Estimates for ideal, clean interfaces

tetragonal CsN₃(101) with a cubic Ca(111) overlayer
functional: estimated r²SCAN+rVV10
remark: this method failed a lab check: work of separation
ideal work of separation: 0.7 J/m²

orthorhombic Sb₂Se₃(101) with a cubic GaP(110) overlayer
functional: estimated r²SCAN+rVV10
ideal work of separation: 0.6 J/m²

C40 TaGe₂(101̄0) with a monoclinic TaAs₂(201̄) overlayer
functional: estimated r²SCAN+rVV10
ideal work of separation: 2.3 J/m²

cubic CuBr(110) with an ilmenite-type CaSnO₃(101̄4) overlayer
functional: estimated r²SCAN+rVV10
ideal work of separation: 0.8 J/m²

Pnnm OsSb2(110) on P21/m HfSe3(001)
functional: estimated r²SCAN+rVV10
ideal work of separation: 0.4 J/m²

tetragonal Co₂B(101) with a monoclinic Ta₂Se₃(101̄) overlayer
functional: estimated r²SCAN+rVV10
ideal work of separation: 1.5 J/m²

hexagonal Zr(101̄0) with a fcc Pt(111) overlayer
functional: estimated r²SCAN+rVV10
ideal work of separation: 5.7 J/m²

R-3m PdCoO2(0001) on I4/mmm TiGa3(101)
functional: estimated r²SCAN+rVV10
ideal work of separation: 4.6 J/m²